Compound	Space group	System	Theory	Remark	Result
AlGaN<sub>2</sub>(000-1)/Ti<sub>3</sub>Cu<sub>4</sub> interface	-	-	ML-DFT (r2SCAN)	-	interface energy E<sub>int</sub> -0.40 J m⁻²
BaIr<sub>2</sub>O<sub>5</sub>	P-1	-	ML-DFT (r2SCAN)	-	formation enthalpy -1.44 eV atom⁻¹
BeGe<sub>2</sub>N<sub>4</sub>Zn	I-4	missing zinc atom	ML-r2SCAN with HSE06 band edges	further charges may be stable	(+1/0) donor level above the valence band 0.89 eV
AuS<sub>2</sub>V<sub>14</sub>	R-3	gold–vanadium anti-site defect pair, charge: 0	ML-DFT (r2SCAN)	-	site-exchange energy for two neighboring atoms 0.42 eV
Cd<sub>7</sub>Dy<sub>8</sub>Rb<sub>8</sub>Te<sub>24</sub>Zn	Pmma	-	ML-r2SCAN+rVV10, quasi-harmonic to first order	-	average linear CTE at 300 K (r2SCAN) 14.9 ppm/°C
Nb	P6<sub>3</sub>/mmc	dilute-limit Rh incorporation	ML-DFT (r2SCAN)	-	solution enthalpy referenced to the pure solute element -1.08 eV
Br<sub>3</sub>GdI<sub>3</sub>Li<sub>3</sub>	R32	-	ML-r2SCAN+rVV10	-	m<sub>h</sub>* 1.37 m₀
Hf<sub>3</sub>Rh<sub>2</sub>Sn<sub>3</sub>	P-62m	-	ML-DFT (r2SCAN)	-	orientation-averaged linear expansion coefficient α(300 K) 10.2 ppm/°C
ordered SrSe<sub>0.2</sub>S<sub>0.8</sub>	I4/mmm	-	ML-r2SCAN+rVV10	-	modulus of rigidity 35.0 GPa
Mg<sub>3</sub>Pd<sub>2</sub>Sn<sub>4</sub>(310) surface	C2/m	-	ML-DFT (r2SCAN)	-	surface energy γ 0.62 J m⁻²
B<sub>4</sub>Na<sub>3</sub>O<sub>12</sub>Sc<sub>3</sub>	P6<sub>3</sub>mc	-	ML-r2SCAN+rVV10	-	modulus of rigidity 44.7 GPa
Re<sub>3</sub>Mg/amorphous SiO<sub>2</sub> interface	-	-	ML-DFT (r2SCAN)	a learned potential made the glass	unrelaxed work of separation 1.53 J m⁻²
film of Al<sub>2</sub>Ge<sub>2</sub>O<sub>7</sub>(11-1) (C2/c) on InP(110) (F-43m)	-	-	ML-r2SCAN+rVV10 with HSE06 band edges	-	valence band discontinuity ΔE<sub>v</sub> (positive if higher in Al<sub>2</sub>Ge<sub>2</sub>O<sub>7</sub>) -3.10 eV
W3Lu on amorphous HfO2	-	-	ML-DFT (r2SCAN)	a learned potential made the glass; this method failed a lab check	metal gate effective work function 3.45 eV
Al<sub>6</sub>Ge<sub>5</sub>(01-12) surface	R-3c	-	ML-DFT (r2SCAN)	-	IP 4.69 eV
amorphous Sb66Y34 oxynitride with 22% N	-	-	an ML model of a learned potential	-	mass density ρ<sub>m</sub> 5.15 g/cc
interface of Si with In<sub>0.1875</sub>Ga<sub>0.8125</sub>As<sub>0.75</sub>Sb<sub>0.25</sub>, pseudomorphic on Ge(110)	-	-	ML-HSE06+SOC	this method failed a lab check	conduction band discontinuity ΔE<sub>c</sub> (positive if higher in In<sub>0.1875</sub>Ga<sub>0.8125</sub>As<sub>0.75</sub>Sb<sub>0.25</sub>) 0.29 eV
NbSe<sub>4</sub>Tl<sub>3</sub>	I-43m	-	ML-r2SCAN+rVV10	-	m<sub>e</sub>* 1.22 m₀
AlF<sub>5</sub>Mg	P42<sub>1</sub>2	tin on the aluminum site	ML-r2SCAN with HSE06 band edges	further charges may be stable	(+1/0) donor level above the valence band 6.27 eV
Be2Ge3O8	P21/c	-	ML-hybrid DFT (HSE06)	-	predicted energy gap 4.90 eV
BaHoAgTe3	Cmcm	interstitial Te	ML-hybrid DFT (HSE06)	further charges may be stable; 4f levels left out	(+1/0) donor level above the valence band 0.10 eV
Cu5Ge6Au10	P4/mmm	-	ML-DFT (r2SCAN)	-	formation enthalpy 0.08 eV atom⁻¹
Sb in the Cu matrix (T = 800 K)	-	-	ML-DFT (r2SCAN)	-	GB segregation free energy -0.71 eV
C3H6N4O5	P21/c	O vacancy, in the growth that favours it most	ML-r2SCAN+rVV10 with HSE06 band edges	further charges may be stable	formation energy for E<sub>F</sub> in the middle of the band gap 0.67 eV